* trirutile MgSb$_2$O$_6$(100)/β-TeO$_3$(10$\bar{1}$1) interface: ML-r2SCAN+rVV10 with HSE06 band edges valence band discontinuity ΔE$_v$ (positive if higher in MgSb$_2$O$_6$) 0.18 eV
* half-Heusler YNiSb(110)/orthorhombic GdAlO$_3$(001) interface, lattice match 3: ML-r2SCAN+rVV10 with HSE06 band edges (remark: 4f levels left out) valence band discontinuity ΔE$_v$ (positive if higher in YNiSb) 4.05 eV
* GaSe(0001) [P6$_3$/mmc]/tetragonal Ga$_2$AsP(001) [zincblende (100)] interface: ML-r2SCAN+rVV10 with HSE06 band edges valence band discontinuity ΔE$_v$ (positive if higher in GaSe) -1.05 eV
* rhombohedral AlF$_3$(01$\bar{1}$2)/tetragonal CuGaS$_2$(101) interface: ML-r2SCAN+rVV10 with HSE06 band edges valence band discontinuity ΔE$_v$ (positive if higher in AlF$_3$) -6.66 eV
* zircon-type HfSiO$_4$(101)/pyrochlore Gd$_2$Ti$_2$O$_7$(110) interface: ML-r2SCAN+rVV10 with HSE06 band edges (remark: 4f levels left out) valence band discontinuity ΔE$_v$ (positive if higher in HfSiO$_4$) 0.25 eV
* cubic LiCl(100)/rhombohedral InGaZnO$_4$(11$\bar{2}$0) interface: ML-r2SCAN+rVV10 with HSE06 band edges valence band discontinuity ΔE$_v$ (positive if higher in LiCl) -0.56 eV
* cubic MgS(100)/wurtz-stannite Cu$_2$CdSiS$_4$(110) interface: ML-r2SCAN+rVV10 with HSE06 band edges valence band discontinuity ΔE$_v$ (positive if higher in MgS) -0.80 eV
* cubic InP(110)/orthorhombic PtF$_4$(010) interface: ML-r2SCAN+rVV10 with HSE06 band edges valence band discontinuity ΔE$_v$ (positive if higher in InP) 1.40 eV
* CsCl-type TlCl(110)/cubic BaSnO$_3$(110) interface: ML-r2SCAN+rVV10 with HSE06 band edges valence band discontinuity ΔE$_v$ (positive if higher in TlCl) 0.93 eV
* Fd-3m La2Zr2O7(110) on R-3m RbLaO2(10-14), fit 2: ML-r2SCAN+rVV10 with HSE06 band edges valence band discontinuity ΔE$_v$ (positive if higher in La$_2$Zr$_2$O$_7$) -0.96 eV
* rhombohedral RbHoS$_2$(10$\bar{1}$4)/tetragonal Bi$_2$OS$_2$(001) interface: ML-r2SCAN+rVV10 with HSE06 band edges (remark: 4f levels left out) valence band discontinuity ΔE$_v$ (positive if higher in RbHoS$_2$) -0.22 eV
* rhombohedral SrZrN$_2$(10$\bar{1}$4)/monoclinic Ga$_2$O$_3$(100) interface: ML-r2SCAN+rVV10 with HSE06 band edges valence band discontinuity ΔE$_v$ (positive if higher in SrZrN$_2$) 2.98 eV